Estimated by a model fitted to DFT

- zirconium dioxide (ZrO2) (#137), migration of the Sb(Zr)–V(Zr) pair, tetragonal, charge state -3: surrogate HSE06 migration barrier 3.06 eV